crystal; space group; system; method; E_form [eV]
Sc3In(SbO4)4; P-4m2; neutral O vacancy, O-rich; ML-DFT (r2SCAN); 3.39
Sc3TaN4; No. 221; neutral vacancy on the N sublattice (VN), nitrogen chemical potential at its upper limit; ML-DFT (r2SCAN); 3.82